Estimates, from a fitted model

# ML-estimated ΔH_f [eV/atom]; ML-estimated volume per atom V₀ [Å³]
Na3Mn3Be2F28: -2.27 13.32
K2BPF10: -3.04 14.50
Mn3.6Ge0.4: -0.11 12.81
Co0.95Ni0.05As2.92: -0.25 17.15
ScO: -3.18 11.30
CeSi3: -0.54 18.33
Ho6Al2Ga: -0.45 25.6
In2Ge: 0.00 24.7
Ca7Ni3SnH16: -0.52 11.90
Li3HfFeCl9: -1.88 21.3
CeV5: 0.04 17.18
CuGa3: -0.09 16.58
CaCdO3: -1.82 13.20
Cs2NaLaF6: -3.59 19.64
TeCl: -0.36 31.0
LiGaH4: -0.14 11.98